{"compound": "Hf3Zn3(TeO6)(PO4)2", "space_group": "R-3, no. 148", "method": "ML-r²SCAN", "cohesive energy including spin-orbit coupling [eV per atom]": 5.7}
{"compound": "LiSbSeS", "space_group": "P2_1/c, no. 14", "method": "ML-r2SCAN+rVV10", "cohesive energy including spin-orbit coupling [eV per atom]": 3.2}
{"compound": "Nd5NbZn2GaIr7", "space_group": "I4/mmm, no. 139", "method": "ML-r²SCAN", "cohesive energy including spin-orbit coupling [eV per atom]": 5.5}
{"compound": "HfFe4Al", "space_group": "F-43m, no. 216", "method": "ML-r²SCAN", "cohesive energy including spin-orbit coupling [eV per atom]": 4.8}
{"compound": "La12ZnSb3", "space_group": "P4/mmm", "method": "ML-r²SCAN", "cohesive energy including spin-orbit coupling [eV per atom]": 4.0}
{"compound": "K2CaYbSb2", "space_group": "P-4m2, no. 115", "method": "ML-r2SCAN+rVV10", "cohesive energy including spin-orbit coupling [eV per atom]": 2.9}
{"compound": "YNiBi", "space_group": "F-43m", "method": "ML-r²SCAN", "cohesive energy including spin-orbit coupling [eV per atom]": 4.2}
{"compound": "Sc2Cu3In2", "space_group": "P4mm, no. 99", "method": "ML-r²SCAN", "cohesive energy including spin-orbit coupling [eV per atom]": 3.8}